{"formula": "IrCoLa2N", "sg": "P4/mmm, No. 123", "case": "(100) facet", "xc": "ML-r2SCAN meta-GGA", "γ_surf [J m-2]": 1.13}
{"formula": "Sc(0001) on WSi2(101) (molybdenum disilicide structure)", "xc": "ML-r2SCAN+rVV10", "remark": "this method failed a lab check", "reversible work per unit area to separate the interface into two free surfaces [J m-2]": 3.97}
{"formula": "P63mc CdSe(10-10) on I4/mmm Ba2ZrO4(001)", "xc": "ML-r2SCAN+rVV10 with HSE06 band edges", "hole barrier from the film into the substrate [eV]": 1.09}
{"formula": "PrTiGe", "sg": "P4/nmm", "case": "neutral Pr vacancy, Pr-rich", "xc": "ML-r2SCAN meta-GGA", "defect formation energy [eV]": 3.22}
{"formula": "Cd0.8125Mg0.1875S0.75Se0.25/In0.3125Al0.6875As0.9375P0.0625 interface, (110) orientation, at the in-plane lattice constant of InP", "xc": "ML-HSE06 with spin–orbit coupling", "remark": "this method failed a lab check", "hole barrier from the first layer into the second layer [eV]": -1.19}
{"formula": "DyZr4Sn3B4Au6", "sg": "C2, No. 5", "xc": "ML-r2SCAN, quasi-harmonic to first order", "average linear CTE at 300 K (r2SCAN) [ppm/°C]": 9.4}
{"formula": "Ti3Rh5/Si(111) Schottky contact, with Ge segregated at the interface", "xc": "ML-r2SCAN meta-GGA", "interfacial energy [J m-2]": -0.01}
{"formula": "Ag2HgSnS4", "sg": "I-42m", "case": "(001) surface", "xc": "ML-r2SCAN meta-GGA", "ionisation energy [eV]": 5.46}
{"formula": "Mo12CuSc23", "sg": "P1", "xc": "ML-HSE06 hybrid DFT", "estimated energy gap [eV]": 0.00}
{"formula": "AlNi2Sb", "sg": "Fm-3m, No. 225", "case": "(111) facet", "xc": "an ML model of the study of adsorption in HSE06+D4 (starting from r2SCAN's structures)", "HSE06-D4 adsorption energy of OH [eV]": -0.40}
{"formula": "Ti3NbMn2", "sg": "P4/mmm", "xc": "ML-r2SCAN meta-GGA", "ΔEf [eV atom⁻¹]": -0.03}
{"formula": "Pt dissolved in Ti at 550 K", "xc": "ML-r2SCAN meta-GGA", "grain-boundary segregation free energy ΔG_seg [eV]": -0.43}
{"formula": "Ga5Co2Ti4", "sg": "P2/m, No. 10", "xc": "ML-r2SCAN meta-GGA", "modulus of rigidity (G) [GPa]": 79}
{"formula": "Cd2SiAg4SnTe8", "sg": "P1, No. 1", "xc": "ML-r2SCANh", "static k value": 11.6}
{"formula": "Mg4Sc12Fe5Sb4Ru15", "sg": "P-3m1, No. 164", "xc": "ML-r2SCAN meta-GGA", "ΔEf [eV atom⁻¹]": -0.47}
{"formula": "amorphous bismuth boron oxynitride (Bi0.61B0.39O1.206N0.196)", "xc": "ML-r2SCAN+rVV10", "remark": "a learned potential made the glass", "ΔE_form [eV atom⁻¹]": -1.62}